Predictions of a model fitted to DFT for materials that may not exist.

| formula | space group | theory | result |
|---|---|---|---|
| CsAgBaBr$_{4}$ | No. 11 | ML-r²SCAN+SOC | spin splitting Δ$_{CB}$ 0.0 meV |
| Ti2Ga2In | P4/mbm | ML-DFT (r2SCAN) | absorptive part of the interband relative permittivity at 1 eV 33.1 |
| ScCr$_{7}$Cd$_{7}$CoRh$_{7}$O$_{31}$ | No. 142 | ML-r²SCAN+U | Curie–Weiss temperature -4 K |
| AgScTe$_{2}$ | No. 160 | ML-r²SCAN+rVV10 and r²SCAN | maximum longitudinal piezoelectric strain coefficient 10.0 pC/N |
| Zr$_{4}$InB$_{2}$ | No. 217 | ML-DFT (r2SCAN) | formation energy per atom including spin-orbit coupling -0.52 eV per atom |
| Fm-3m Pt(111) on I4/m Ta4N5(001) | - | ML-r²SCAN+rVV10 | contact potential difference (CPD) 3.01 eV |
| CaPt2Al4 | Pnma | ML-DFT (r2SCAN) | abs. cross section per particle volume (small sphere in water, 700–1350 nm) 3.77 μm²/μm³ |
| Ca2NiIr4Ge3 | P-4m2 | ML-DFT (r2SCAN) | saturation magnetisation μ_0M_s 0.020 T |